Hf<sub>3</sub>MgO<sub>7</sub> [R-3] by ML-r²SCAN+U -> F<sub>vib</sub> including zero-point energy at 200 K 56.7 meV atom⁻¹
Pt<sub>3</sub>RuPdSn<sub>3</sub>Zn [I-4m2] by ML-r2SCAN -> ε″ (interband, 1.25 eV) 27.1
columbite-type magnesium metaniobate by ML-HSE06 -> refractive index n 2.08
Rb6Sn3Ge9TeRh2O33 [P63/m] by ML-r2SCAN -> electron polaron mass 2.67 m_e
HgCu<sub>2</sub>GeS<sub>4</sub> [Pmn2<sub>1</sub>], N atom occupying a S lattice site by ML-DD-RSH-CAM (remark: further charges may be stable) -> (-/0) acceptor level below the conduction band 1.10 eV
ZnO (zinc monoxide) [F-43m], O interstitial, in the growth limit that most favours this defect by ML-r²SCAN with HSE06 band edges (remark: further charges may be stable) -> formation energy in the 0 charge state with the Fermi level at the valence band maximum 3.19 eV
Al<sub>4</sub>Sn<sub>3</sub>Sr<sub>11</sub> [Imma] by ML-r2SCAN -> density of states at the Fermi level 0.326 per eV per atom
Br₂CeCl₆ [P1̄, No. 2] by ML-r²SCAN + SOC -> spin-splitting parameter α of the valence band 0.0000 eV Å
PdCu<sub>2</sub>Mg [Pmmn] by ML-r2SCAN -> reflectance (λ = 450 nm) 54.0 %
Sr2DyTlGa2Te7 [Pna21] by ML-r²SCAN+rVV10 and r²SCAN -> maximum IR mode intensity 303 km/mol
C<sub>17</sub>H<sub>17</sub>La<sub>3</sub>O<sub>4</sub> [Cmmm] by ML-HSE06 -> predicted E<sub>g</sub> (direct) 3.53 eV
Ni<sub>2</sub>CaGeSi [I4mm] by ML-r2SCAN -> modulus of elasticity in tension 139 GPa